These calculated values have been blurred a little, so none is exact.

Checked the approximate r2SCAN meta-GGA highest saddle-point energy for solute jumps for diffusion of Cu-site Ge via Cu vacancies in fcc copper and got about 0.30 eV.
Within approximate HSE06 hybrid DFT, the highest saddle-point energy for solute jumps for diffusion of Ge-site P via Ge vacancies in diamond-cubic germanium (1- charge state) (remark: At the lowest form or the saddle a carrier is only weakly bound, and spreads over much of the supercell) comes to 1.13 eV.
For the highest saddle-point energy for solute jumps for Al migration by the vacancy mechanism in MgO (Fm-3m, rock-salt, on Mg's site, paired with a vacancy of Mg, charge -1), the approximate r2SCAN meta-GGA value is about 2.2 eV.
With the approximate HSE06 hybrid DFT functional, the highest saddle-point energy for solute jumps for diffusion of O-site Cl via O vacancies in anatase titanium(IV) oxide (3+ charge state) (remark: The r2SCAN search in 96 sites also met a path whose top is at only about 1.5 eV) works out to 1.24 eV.
Applied to C migration by the vacancy mechanism in SnO2 (P42/mnm, rutile, on O's site, paired with a vacancy of O, charge 0, unpaired electrons: 2) (remark: At the lowest form or the saddle a carrier is only weakly bound, and spreads over much of the supercell), approximate r2SCAN meta-GGA gives the highest saddle-point energy for solute jumps as 1.64 eV.
For diffusion of Sn-site Mg via Sn vacancies in rutile tin(IV) oxide (6- charge state) (remark: r2SCAN's barrier changed by -0.51 eV from the smaller supercell to the larger, so it may not be converged in the cell's size; The guest and the vacancy have formal charges of one sign, so they may repel, and be kept together only by the definition; In r2SCAN a form with the empty site further from the guest, or the host further rearranged, lies up to 1.0 eV below the lowest compact form; In r2SCAN, at the lowest form, a mostly filled level lies 0.35 eV above the host's conduction edge, so with that method's gap the defect may not hold this charge there), the highest saddle-point energy for solute jumps expected from approximate r2SCAN meta-GGA is about 2.2 eV.
Note that the approximate r2SCAN meta-GGA highest saddle-point energy for solute jumps for diffusion of Si-site Ga via Si vacancies in diamond-cubic elemental silicon (1- charge state, unpaired electrons: 2) is about 0.49 eV.
Approximate HSE06 hybrid DFT predicts the highest saddle-point energy for solute jumps for diffusion of Al-site Zn via Al vacancies in wurtzite aluminium nitride (4- charge state) (remark: The guest and the vacancy have formal charges of one sign, so they may repel, and be kept together only by the definition) to be 1.91 eV.
In approximate r2SCAN meta-GGA, the highest saddle-point energy for solute jumps associated with diffusion of W-site Mo via W vacancies in bcc wolfram is about 2.01 eV.
In approximate r2SCAN meta-GGA, the highest saddle-point energy for solute jumps associated with diffusion of Zn-site Be via Zn vacancies in zincblende zinc telluride (2- charge state) is 1.61 eV.
System: diffusion of Cu-site Pt via Cu vacancies in fcc copper; functional: approximate r2SCAN meta-GGA; highest saddle-point energy for solute jumps: 1.38 eV.
For diffusion of O-site Cl via O vacancies in rutile germanium oxide (3+ charge state) (remark: The guest and the vacancy have formal charges of one sign, so they may repel, and be kept together only by the definition), we find the approximate HSE06 hybrid DFT highest saddle-point energy for solute jumps to be about 0.4 eV.
Approximate r2SCAN meta-GGA predicts the highest saddle-point energy for solute jumps for Sn migration by the vacancy mechanism in TiSi2 (Fddd, C54, on Ti's site, paired with a vacancy of Ti) to be 0.74 eV.
The highest saddle-point energy for solute jumps obtained with approximate r2SCAN meta-GGA for diffusion of Nb-site vanadium via Nb vacancies in bcc columbium is about 0.83 eV.
Within approximate r2SCAN meta-GGA, the highest saddle-point energy for solute jumps for diffusion of O-site S via O vacancies in zircon-type ZrSiO4 (neutral charge state) (remark: At the highest saddle the closed shell isn't the lowest electronic state) comes to 3.72 eV.
